At the ML-r2SCAN with HSE06 band edges level, Al on Zr's site in Mn5ZrTi4O15 (space group Cmm2) (remark: further charges may be stable) shows an acceptor level (-/0) above E_v of 0.6 eV. At the ML-r²SCAN level, a Nb_Hf center in hafnium(IV) oxide (space group #14) (remark: further charges may be stable) shows an acceptor level (-/0) above E_v of 4.3 eV. At the ML-r2SCAN with HSE06 band edges level, a N_S center in IrPS (space group #198) (remark: further charges may be stable) shows an acceptor level (-/0) above E_v of 0.5 eV. According to ML-r2SCAN with HSE06 band edges, Pt on S's site in Rb6As4S9 (space group P1) (remark: further charges may be stable) has an acceptor level (-/0) above E_v of 1.8 eV. According to ML-HSE06, a N_Se center in dithallium triselenide (space group #9) (remark: further charges may be stable) has an acceptor level (-/0) above E_v of 0.5 eV. At the ML-HSE06 level, B on Se's site in Ba2P2Se6 (space group P21/c) (remark: further charges may be stable) shows an acceptor level (-/0) above E_v of 1.7 eV. At the ML-DD-RSH-CAM level, a Rh_i center in La5Rh2O12 (space group #12) (remark: further charges may be stable) shows an acceptor level (-/0) above E_v of 2.1 eV. At the ML-r2SCAN with HSE06 band edges level, a Li_Pd center in BiLiPdSe3 (space group #19) (remark: further charges may be stable) shows an acceptor level (-/0) above E_v of 0.2 eV. According to ML-DD-RSH-CAM, K on Ba's site in BaSi6ON8 (space group Imm2) (remark: further charges may be stable) has an acceptor level (-/0) above E_v of 1.5 eV. At the ML-HSE06 level, a V_S center in AgIn3P2S2 (space group #115) (remark: further charges may be stable) shows an acceptor level (-/0) above E_v of 1.1 eV. According to ML-HSE06, Ca on Sb's site in Li2Ca4SbAsO2 (space group P-1) (remark: further charges may be stable) has an acceptor level (-/0) above E_v of 1.4 eV. According to ML-HSE06, a Ca_Hg center in FrCuHgSiTe4 (space group #82) (remark: further charges may be stable) has an acceptor level (-/0) above E_v of 1.4 eV.